Estimates for ideal, clean interfaces

Q: What does surrogate r2SCAN+rVV10 give for HoHg (111) on top of NbSe₂ (0001)?
A: The interfacial work of separation is 2.27 J/m^2.

Task: estimate the surrogate r2SCAN+rVV10 result for SnF₃ (111) on top of cubic HfO₂ (111).
Answer: interfacial work of separation 0.51 J/m^2

Q: What does surrogate r2SCAN+rVV10 give for F-43m BeSe(110) on R-3m Ge4As2Te7(0001)?
A: The interfacial work of separation is 0.25 J/m^2.

Task: estimate the surrogate r2SCAN+rVV10 result for WC (101̄1) on top of AgAlS₂ (110) (remark: this method failed a lab check: work of separation).
Answer: interfacial work of separation 2.09 J/m^2

Q: What does surrogate r2SCAN+rVV10 give for I4/mcm Ir3Si(101) on Pm-3m HoHg(110)?
A: The interfacial work of separation is 3.63 J/m^2.

Q: What does surrogate r2SCAN+rVV10 give for HoRh (110) on top of Al (100)?
A: The interfacial work of separation is 3.04 J/m^2.

Task: estimate the surrogate r2SCAN+rVV10 result for Ba₃SnO (111) on top of cubic ZnS (111)A (remark: this method failed a lab check: work of separation).
Answer: interfacial work of separation 1.58 J/m^2

Q: What does surrogate r2SCAN+rVV10 give for Ni (100) on top of CuInTe₂ (001) (remark: this method failed a lab check: work of separation)?
A: The interfacial work of separation is 2.26 J/m^2.

Q: What does surrogate r2SCAN+rVV10 give for P21/m ZrSe3(001) on P4/nmm WO3(001)?
A: The interfacial work of separation is 0.21 J/m^2.

Q: What does surrogate r2SCAN+rVV10 give for Er (0001) on top of Sr₄P₂O (101) (remark: this method failed a lab check: work of separation)?
A: The interfacial work of separation is 1.3 J/m^2.

Task: estimate the surrogate r2SCAN+rVV10 result for Li (100) on top of Cr₅B₃ (001).
Answer: interfacial work of separation 2.55 J/m^2

Q: What does surrogate r2SCAN+rVV10 give for tetragonal YSi₂ (001) on top of β-Co (100)?
A: The interfacial work of separation is 3.84 J/m^2.

Task: estimate the surrogate r2SCAN+rVV10 result for Sc (0001) in contact with W₂C (101) (remark: this method has passed no lab check, and failed one on pairs that react).
Answer: interfacial work of separation 4.4 J/m^2

Task: estimate the surrogate r2SCAN+rVV10 result for YInO₃ (101̄0) on top of BaZnOS (010).
Answer: interfacial work of separation 0.71 J/m^2

Task: estimate the surrogate r2SCAN+rVV10 result for W₅Si₃ (110) on top of MgB₂ (101̄0).
Answer: interfacial work of separation 5.2 J/m^2

Q: What does surrogate r2SCAN+rVV10 give for PdSb₂ (110) on top of ZrB₁₂ (110)?
A: The interfacial work of separation is 2.4 J/m^2.

Task: estimate the surrogate r2SCAN+rVV10 result for Ag (001) in contact with W-terminated W₂B (001) (remark: this method has passed no lab check, and failed one on pairs that react).
Answer: interfacial work of separation 3.3 J/m^2

Task: estimate the surrogate r2SCAN+rVV10 result for Im-3m Nb(110) on Pna21 MgGeN2(100) (remark: this method failed a lab check: work of separation).
Answer: interfacial work of separation 2.98 J/m^2

Task: estimate the surrogate r2SCAN+rVV10 result for Ni (100) on top of Y₃TaO₇ (010) (remark: this method failed a lab check: work of separation).
Answer: interfacial work of separation 1.25 J/m^2

Task: estimate the surrogate r2SCAN+rVV10 result for HfSi₂ (010) on top of TiGe₂ (111).
Answer: interfacial work of separation 2.69 J/m^2

Task: estimate the surrogate r2SCAN+rVV10 result for Fd-3m PrMg2(111) on R-3m Y2C(0001).
Answer: interfacial work of separation 1.75 J/m^2

Q: What does surrogate r2SCAN+rVV10 give for Al (111) on top of CuGaSe₂ (101) (remark: this method failed a lab check: work of separation)?
A: The interfacial work of separation is 0.9 J/m^2.

Task: estimate the surrogate r2SCAN+rVV10 result for Zr (101̄0) on top of Zr₃AlN (010).
Answer: interfacial work of separation 3.62 J/m^2

Q: What does surrogate r2SCAN+rVV10 give for Ni₃S₂ (011̄2) on top of Ba₃P₄ (010) (remark: this method failed a lab check: work of separation)?
A: The interfacial work of separation is 1.53 J/m^2.